{"compound": "a-La0.36Ge0.03Sb0.61", "method": "ML-r2SCAN+rVV10", "remark": "a learned potential made the glass", "formation energy E_f [eV/atom]": -0.8}
{"compound": "a-Hf0.63Ta0.37O2.19", "method": "ML-r2SCAN+rVV10", "remark": "a learned potential made the glass", "formation energy E_f [eV/atom]": -3.5}
{"compound": "amorphous La50Al30Zn20 oxide", "method": "ML-r2SCAN+rVV10", "remark": "a learned potential made the glass", "formation energy E_f [eV/atom]": -3.2}
{"compound": "amorphous Fe72Ni14P14", "method": "ML-r2SCAN", "remark": "a learned potential made the glass", "formation energy E_f [eV/atom]": -0.1}
{"compound": "amorphous Zn77Sn14In9 oxide", "method": "ML-r2SCAN+rVV10", "remark": "a learned potential made the glass", "formation energy E_f [eV/atom]": -1.6}
{"compound": "amorphous Y76Si24 oxide", "method": "ML-r2SCAN+rVV10", "remark": "a learned potential made the glass", "formation energy E_f [eV/atom]": -3.7}
{"compound": "a-Co0.54Si0.46 (2.462 g/cc)", "method": "ML-r2SCAN+rVV10", "remark": "a learned potential made the glass", "formation energy E_f [eV/atom]": -0.1}
{"compound": "a-Te0.35Se0.02S0.63", "method": "ML-r2SCAN+rVV10", "remark": "a learned potential made the glass", "formation energy E_f [eV/atom]": 0.1}
{"compound": "amorphous Zr49Y21Ti30", "method": "ML-r2SCAN", "remark": "a learned potential made the glass", "formation energy E_f [eV/atom]": 0.2}
{"compound": "amorphous Hf52Si24Nb17Bi7 oxide", "method": "ML-r2SCAN+rVV10", "remark": "a learned potential made the glass", "formation energy E_f [eV/atom]": -3.2}
{"compound": "amorphous Si58H37N5 at 2.044 g/cm³", "method": "ML-r2SCAN+rVV10", "remark": "a learned potential made the glass", "formation energy E_f [eV/atom]": 0.1}
{"compound": "amorphous Hf0.41Nb0.3Sb0.29 alloy", "method": "ML-r2SCAN+rVV10", "remark": "a learned potential made the glass", "formation energy E_f [eV/atom]": -0.3}
{"compound": "a-Hf0.62Al0.32Ti0.06O1.84", "method": "ML-r2SCAN+rVV10", "remark": "a learned potential made the glass", "formation energy E_f [eV/atom]": -3.6}
{"compound": "a-Al0.93Ga0.07O1.5", "method": "ML-r2SCAN+rVV10", "remark": "a learned potential made the glass", "formation energy E_f [eV/atom]": -3.1}
{"compound": "a-Si0.52Mg0.3Al0.18O1.61", "method": "ML-r2SCAN+rVV10", "remark": "a learned potential made the glass", "formation energy E_f [eV/atom]": -3.0}
{"compound": "a-Ta0.3Ge0.38S0.32", "method": "ML-r2SCAN+rVV10", "remark": "a learned potential made the glass", "formation energy E_f [eV/atom]": -0.4}
{"compound": "amorphous Si51N49 at 2.385 g/cm³", "method": "ML-r2SCAN+rVV10", "remark": "a learned potential made the glass", "formation energy E_f [eV/atom]": -0.8}
{"compound": "a-Al0.83Ni0.07O0.04H0.06 (2.493 g/cc)", "method": "ML-r2SCAN+rVV10", "remark": "a learned potential made the glass", "formation energy E_f [eV/atom]": -0.1}
{"compound": "a-Si0.45Al0.29Hf0.26O1.86", "method": "ML-r2SCAN+rVV10", "remark": "a learned potential made the glass", "formation energy E_f [eV/atom]": -3.2}
{"compound": "a-Sr0.58H0.42 (2.046 g/cc)", "method": "ML-r2SCAN+rVV10", "remark": "a learned potential made the glass", "formation energy E_f [eV/atom]": -0.5}
{"compound": "amorphous silicon hafnium oxynitride (Hf/(Si+Hf) = 0.27, N/(N+O) = 0.63)", "method": "ML-r2SCAN+rVV10", "remark": "a learned potential made the glass", "formation energy E_f [eV/atom]": -1.9}
{"compound": "amorphous As70Al19B11 oxynitride with 32% N", "method": "ML-r2SCAN+rVV10", "remark": "a learned potential made the glass", "formation energy E_f [eV/atom]": -1.5}
{"compound": "amorphous As43Ag21Se36", "method": "ML-r2SCAN+rVV10", "remark": "a learned potential made the glass", "formation energy E_f [eV/atom]": 0.0}
{"compound": "amorphous In75Zn20Al5 oxide", "method": "ML-r2SCAN+rVV10", "remark": "a learned potential made the glass", "formation energy E_f [eV/atom]": -1.8}
{"compound": "amorphous Cu0.51W0.13Si0.36 alloy (2.613 g/cc)", "method": "ML-r2SCAN+rVV10", "remark": "a learned potential made the glass", "formation energy E_f [eV/atom]": 0.3}
{"compound": "a-In0.28Ge0.44Si0.06Se0.22", "method": "ML-r2SCAN+rVV10", "remark": "a learned potential made the glass", "formation energy E_f [eV/atom]": -0.1}
{"compound": "amorphous Ba67Hf33 oxynitride with 26% N", "method": "ML-r2SCAN+rVV10", "remark": "a learned potential made the glass", "formation energy E_f [eV/atom]": -2.7}
{"compound": "a-Ga0.13Sb0.22Te0.65", "method": "ML-r2SCAN+rVV10", "remark": "a learned potential made the glass", "formation energy E_f [eV/atom]": -0.1}
{"compound": "amorphous C48H24Si28 at 1.998 g/cm³", "method": "ML-r2SCAN+rVV10", "remark": "a learned potential made the glass", "formation energy E_f [eV/atom]": 0.2}
{"compound": "a-Sn0.55Ta0.28W0.17O2.31", "method": "ML-r2SCAN+rVV10", "remark": "a learned potential made the glass", "formation energy E_f [eV/atom]": -2.2}
{"compound": "amorphous silicon yttrium oxynitride (Y/(Si+Y) = 0.15, N/(N+O) = 0.51)", "method": "ML-r2SCAN+rVV10", "remark": "a learned potential made the glass", "formation energy E_f [eV/atom]": -2.1}
{"compound": "a-Hf0.52Si0.38Zr0.1O2", "method": "ML-r2SCAN+rVV10", "remark": "a learned potential made the glass", "formation energy E_f [eV/atom]": -3.4}